Surrogate-model predictions (not calculations)

ML-r2SCAN+rVV10 with HSE06 band edges gives a film of rhombohedral Bi(0001) on hexagonal GaS(0001) (remark: this method failed a lab check) a Schottky barrier to the conduction band of 0.3 eV.